ML-DFT-r2SCAN gives intermetallic Pt8CuAg2 in C2/m a formation energy of -0.05 eV atom⁻¹.

ML-DFT-r2SCAN gives amorphous Ni62La38 oxynitride with 41% N (remark: a learned potential made the glass) a static k value of 21.2.

ML-DFT-HSE06 predicts that Li on Sr's site in Sr3GaN3 in P63/m (remark: further charges may be stable) has a (+1/0) charge transition level above the VBM of 0.21 eV.

ML-r2SCAN+rVV10 gives Ir(110)/1L SnS a work of adhesion W_adh for rigid separation of 3.60 J/m^2.

ML-r2SCAN+rVV10 gives CrAgP2Se6 in bilayer form (remark: this method failed a lab check) a work of separation W_sep of 0.262 J/m^2.

ML-DFT-r2SCAN gives sodium vanadium cobalt silicide (Na3VCo5Si19) in Pmmn an elastic shear modulus of 65 GPa.

ML-DFT-r2SCAN predicts that the crystalline Ta3Ti/amorphous ZrO2 interface (remark: a learned potential made the glass; this method failed a lab check) has an eWF of 3.66 eV.

ML-r2SCAN with HSE06 band edges predicts that Gd on AlGaN2(10-10) (remark: this method failed a lab check; 4f levels left out) has an electron injection barrier of 1.55 eV.

ML-r2SCAN+rVV10 gives a bcc Nb(110)/tetragonal Bi2O2Se(101) stack (remark: this method failed a lab check) a W_sep of 2.53 J/m^2.

ML-HSE06+D3 predicts that Rb2CdGeSe4 in I-4 has an estimated band gap Eg of 2.66 eV.

ML-DFT-r2SCAN gives barium titanium ruthenium oxide (Ba3Ti2RuO8) in R-3c a hole mass of 3.3 mₑ.

an ML model of a dielectric-dependent hybrid + SOC gives β-Al0.25In0.5Ga1.25O3/β-Al1.5Ga0.5O3 on β-Lu2O3(−201) (remark: this method failed a lab check) a conduction band offset ΔEc (positive if lower in β-Al0.25In0.5Ga1.25O3) of 1.23 eV.

ML-DFT-r2SCAN predicts that La3Rb4P4O2 in I4/mmm has an elastic shear modulus of 17.8 GPa.

ML-r2SCAN+D3 gives amorphous Te74Ge14Ga7Si5 (remark: a learned potential made the glass) a formation energy per atom of 0.01 eV atom⁻¹.

ML-r2SCAN with HSE06 band edges predicts that Ni5Ga3 on diamond(111) (remark: this method failed a lab check) has an electron injection barrier of 4.28 eV.

ML-DFT-r2SCAN predicts that the crystalline MoW/amorphous ZrO2 interface, with 4.5 interfacial O atoms per nm² (remark: a learned potential made the glass; this method failed a lab check) has an eWF of 4.17 eV.

ML-DFT-r2SCAN gives the crystalline VN/amorphous HfSiO4 interface (remark: a learned potential made the glass) a work of adhesion Wad for rigid separation of 1.06 J/m^2.

ML-r2SCAN+rVV10 predicts that a tetragonal SrNb4O6(001)/cubic YB12(100) stack (remark: this method failed a lab check) has a W_sep of 2.27 J/m^2.

ML-r2SCAN+rVV10 predicts that C7H9Br4NTi in Aea2 has a me* of 19.5 mₑ.

an ML model of the study of a defect (r2SCAN, against HSE06's band edges, with one trapped carrier's self-interaction removed) predicts that Ag_i in lanthanum yttrium oxide (LaY3O6) in Ia-3 (remark: further charges may be stable) has a defect formation enthalpy at mid-gap EF under the growth conditions most favourable to the defect of 2.92 eV.

ML-r2SCAN+D3 predicts that amorphous Ga54Se33As8S5 (remark: a learned potential made the glass) has a formation energy per atom of -0.52 eV atom⁻¹.

ML-DFT-r2SCAN predicts that the (10-1) surface of intermetallic Sr2AlGa3Ag4 in P-1 has a workfunction of 3.40 eV.

ML-DFT-r2SCAN gives intermetallic Pd8Gd in I4/mmm an estimated band gap Eg of 0.00 eV.

ML-r2SCAN+rVV10 gives Li3Hf3Ta2Co5Ge5 in R3m a me* of 2.04 mₑ.